Machine-learning estimates, not calculations

compound	functional	remark	work of separation [J/m²]
P4/mmm TaRu(110) on Fd-3m ZnGa2O4(100)	estimated r2SCAN+rVV10	this method failed a lab check: work of separation	3.3
Nb3Si(100) (P42/n) on an ErMg(100) (Pm-3m) substrate	estimated r2SCAN+rVV10	-	3.2
Hf5Si3(10-11) (P63/mcm) on a Nb2AlC(10-10) (P63/mmc) substrate	estimated r2SCAN+rVV10	-	2.8
NaErS2(10-14) (R-3m) on a NdScO3(001) (Pnma) substrate	estimated r2SCAN+rVV10	-	1.1
Co2AlSi2(0001) (P-3m1) on a W(111) (Im-3m) substrate	estimated r2SCAN+rVV10	-	4.4
VTc(111) (Pm-3m) on an AlNbO4(001) (C2/m) substrate	estimated r2SCAN+rVV10	this method failed a lab check: work of separation	1.6
YSi2(10-11) (P6/mmm) on an AuBr(001) (P42/ncm) substrate	estimated r2SCAN+rVV10	this method failed a lab check: work of separation	0.3
ScPt(110) (Pm-3m) on a NiF2(100) (P42/mnm) substrate	estimated r2SCAN+rVV10	this method failed a lab check: work of separation	1.1
Pt(001) on Ta2C(01−12)	estimated r2SCAN+rVV10	this method has passed no lab check, and failed one on pairs that react	5.3
Pm-3n V3Sn(100) on Pnma Ba3GeO(010)	estimated r2SCAN+rVV10	this method failed a lab check: work of separation	1.5
P21/c Co2Al9(011) on Fm-3m YP(100)	estimated r2SCAN+rVV10	-	1.4
TiC(100) (Fm-3m) on a TiW(100) (Fd-3m) [bcc (100)] substrate	estimated r2SCAN+rVV10	-	4.9
NbN(10-10) (P-6m2) on a NdPt2(111) (Fd-3m) substrate	estimated r2SCAN+rVV10	-	2.4
Pm-3m BaSnO3(110) on F-43m CuBr(100)	estimated r2SCAN+rVV10	-	0.9
CoAl(100) (Pm-3m) on a ZnCN2(100) (I-42d) substrate	estimated r2SCAN+rVV10	this method failed a lab check: work of separation	2
TiO(001) (C2/m) on a LaZn(110) (Pm-3m) substrate	estimated r2SCAN+rVV10	-	2
Fm-3m Co2MnSi(111) on Fd-3m Si(111)	estimated r2SCAN+rVV10	this method failed a lab check: work of separation	4.8
BaNb7O9(001) (P4/mmm) on a TaB(010) (Cmcm) substrate	estimated r2SCAN+rVV10	-	2.3
As2Te3(201) (C2/m) on a GaSb(110) (F-43m) substrate	estimated r2SCAN+rVV10	-	0.3
Au(001) on VB(101)	estimated r2SCAN+rVV10	this method has passed no lab check, and failed one on pairs that react	2.9
Ag(100) (Fm-3m) on a Ru2B3(10-12) (P63/mmc) substrate	estimated r2SCAN+rVV10	-	2.8
SrPd5(11-21) (P6/mmm) on an YAg(110) (Pm-3m) substrate	estimated r2SCAN+rVV10	-	3.3
SrTl(100) (Pm-3m) on an AlP(100) (F-43m) substrate	estimated r2SCAN+rVV10	this method failed a lab check: work of separation	2.2
Nb5Si3(101) (I4/mcm) on a Hf3Ge2(110) (P4/mbm) substrate	estimated r2SCAN+rVV10	-	4.3